Estimated by a model fitted to DFT

## hexagonal La2O3, C_O-P_O complex
surrogate HSE06 results
binding energy with pair and constituents neutral: 2.36 eV